Predictions of a model fitted to DFT for known or invented materials (not simulated directly)

Within ML-r2SCAN, Ba2CNbO6 (Fm-3m) is found to have a S-wave velocity VS of 3.61 km s⁻¹. Within ML-r2SCAN, the (110) surface plane of BaHgS2 (I-42d) is found to have a predicted E_gap at the surface of 1.38 eV.